Machine-learning estimates, not calculations

A complex of a Cl atom occupying a C site and substitutional Cu on the C sublattice in 4H-SiC was studied in ML-predicted HSE06, where its binding energy (positive if they attract) (Fermi level at the conduction band's bottom) equals 1.24 eV.